ML estimates (not simulated directly)

With ML-HSE06, we obtain for sodium dysprosium magnesium selenide (NaDyMgSe3) in P21/c (remark: 4f levels left out) an estimated bandgap of 2.8 eV. Calculations on the Cu-Ag compound Cu3Ag2 in I4/mmm with ML-r²SCAN, quasi-harmonic to first order yield an αV/3 at 300 K (r2SCAN) of 19 ppm/°C.